Rough figures, taken from calculations and perturbed at random

At the approximate HSE06 level, interstitially diffusing Sb [+3] in In2O3 (bixbyite) (remark: In r2SCAN a form with the displaced host atom further from the guest, or the host further rearranged, lies up to 0.4 eV below the lowest compact form) shows a hopping barrier for long-range diffusion (in all three dimensions) of 1.58 eV.
At the approximate HSE06 level, S in interstitial configuration [0] in Si2N2O (Cmc21) (orthorhombic) shows a kinetic barrier to long-range diffusion (along [0 0 1]) of 0.38 eV.
At the approximate r2SCAN level, gallium migration by the interstitial mechanism in Al2O3 (C2/m) (θ-phase, charge +3) shows a rate-limiting migration barrier (along [0 1 0]) of 0.37 eV.
According to approximate r2SCAN, interstitial P atoms in charge state +5 in rutile GeO2 (remark: r2SCAN's barrier changed by +0.40 eV from the smaller supercell to the larger, so it may not be converged in the cell's size) has a migration enthalpy (along [0 0 1]) of 1.46 eV.
According to approximate HSE06, the +2 state of Fe interstitial in SiO2 (P3221) (α-quartz, unpaired electrons: 4) has a diffusion barrier (along [0 0 1]) of 0.35 eV.
At the approximate r2SCAN level, interstitially diffusing He in the 0 charge state in LiTaO3 (rhombohedral) shows a diffusion barrier (in all three dimensions) of 1.39 eV.
According to approximate r2SCAN, Co_i(0) in BN (zinc-blende, unpaired electrons: 1) has a migration barrier (in all three dimensions) of 0.52 eV.
According to approximate r2SCAN, substitutional Cu on the Zn sublattice diffusing with a Zn vacancy with charge -2 in ZnTe (zinc-blende, unpaired electrons: 1) (remark: At the lowest form or the saddle a carrier is only weakly bound, and spreads over much of the supercell) has a rate-limiting migration barrier (in all three dimensions) of 1.23 eV.
At the approximate r2SCAN level, the interstitial Hf atom carrying total charge +4 in 4H-SiC shows a migration barrier (within the (0 0 1) plane) of 1.98 eV.
At the approximate r2SCAN level, the 0 state of the interstitial C atom in WS2 (P63/mmc) (bulk 2H) shows a migration energy (within the (0 0 1) plane) of 2.23 eV.
At the approximate r2SCAN level, S on O moving with a neighbouring V_O in the +2 charge state in Y2O3 (Ia-3) (bixbyite) shows an activation energy for migration (in all three dimensions) of 3.23 eV.
According to approximate HSE06, F substituting O and migrating via a O vacancy in charge state +3 in LaAlO3 (R-3c) (rhombohedral) (remark: The guest and the vacancy have formal charges of one sign, so they may repel, and be kept together only by the definition) has a long-range migration barrier (in all three dimensions) of 0.64 eV.
At the approximate r2SCAN level, P_As + V_As complex with charge +1 in BAs (zinc-blende) (remark: r2SCAN's barrier changed by +0.53 eV from the smaller supercell to the larger, so it may not be converged in the cell's size; The final single points moved r2SCAN's barrier by -0.16 eV, so it depends on the k-points, or on which electronic state a run finds; In r2SCAN the search met a form with two or more host atoms on other elements' sites, 4.3 eV under the path's top; In r2SCAN a state with 2 unpaired electrons is lower at the lowest form or the saddle, and no path was calculated in it) shows a migration enthalpy (in all three dimensions) of 6.1 eV.
At the approximate HSE06 level, interstitial Au diffusion in SrTiO3 (I4/mcm) (tetragonal, charge +3) (remark: r2SCAN's barrier changed by -0.31 eV from the smaller supercell to the larger, so it may not be converged in the cell's size) shows a rate-limiting migration barrier (in all three dimensions) of 2.89 eV.
According to approximate r2SCAN, Ti interstitial in the +2 charge state in HfO2 (P21/c) (monoclinic) (remark: If the spin changes on the way, to 2 unpaired electrons, the barrier in r2SCAN could be as low as 2.66 eV; If the spin changes on the way, to 2 unpaired electrons, the barrier in HSE06 could be as low as 2.61 eV) has a migration barrier (along [1 0 1]) of 2.49 eV.
At the approximate r2SCAN level, interstitial Ni diffusion in AlN (P63mc) (wurtzite, charge 0) shows a migration enthalpy (within the (0 0 1) plane) of 1.06 eV.
According to approximate r2SCAN, Ag on Zr moving with a neighbouring V_Zr in ZrN (rock-salt) has a diffusion barrier (in all three dimensions) of 3.38 eV.
At the approximate r2SCAN level, Co_i^+1 in litharge-type SnO (unpaired electrons: 2) shows a kinetic barrier to long-range diffusion (within the (0 0 1) plane) of 0.45 eV.
According to approximate r2SCAN, interstitial chlorine diffusion in ZrSiO4 (I41/amd) (zircon-type, charge -1) (remark: In r2SCAN a form with the displaced host atom further from the guest, or the host further rearranged, lies up to 0.5 eV below the lowest compact form) has an energy barrier for diffusion (excluding formation) (along [0 0 1]) of 0.01 eV.